* Ia-3 Sc2O3(110) on Fd-3m Si(110), fit 2: ML-r²SCAN+rVV10 (remark: this method failed a lab check) work of separation 1.60 J/m²
* BaWTeO5F2 [P2_1/c], temperature: 300: ML-r2SCAN mean lattice thermal conductivity with one isotope of each element at 300 K by the Boltzmann equation in r2SCAN 0.96 W/(m K)
* Rb2Ba2AlTa3O12 [R3m]: ML-PBEsol+U electronic permittivity 4.95
* interface of GaAsP (6.25% P) with AlGaAs (31.25% Al) (substrate: GaAs(001)): ML-HSE06 with spin–orbit coupling (remark: this method failed a lab check) hole barrier from the first layer into the second 0.16 eV
* rhombohedral SrNiF6(11-20) with a Ruddlesden-Popper Ba2ZrS4(001) overlayer: ML-r²SCAN+rVV10 with HSE06 band edges valence offset (film less substrate) 2.93 eV
* tetragonal Ba4As2O(001)/tetragonal bismuth oxyselenide (101) junction: ML-r²SCAN+rVV10 (remark: this method failed a lab check) work of separation 1.05 J/m²
* Hf15TiO32 [Im-3m]: ML-r²SCAN+U estimated band gap 3.14 eV
* amorphous ZrHfTiYOx (Zr:Hf:Ti:Y = 30:28:28:14): ML-r²SCAN+rVV10 (remark: a learned potential made the glass) formation energy -3.63 eV/atom
* BaCo2(P2O7)2 [P-1], O vacancy: ML-r²SCAN with HSE06 band edges (remark: further charges may be stable) transition level above valence band (0/-1) 2.79 eV
* amorphous Zr43Y19Mg38: ML-r2SCAN (remark: a learned potential made the glass) formation energy 0.13 eV/atom
* MoZr [Pmma], Mo_Zr + Zr_Mo antisite pair, charge: 0: ML-r2SCAN energy to exchange two nearby atoms 1.00 eV
* Y2MgSe4 spinel, Br_Se: ML-HSE06 (remark: further charges may be stable) transition level above valence band (+1/0) 2.15 eV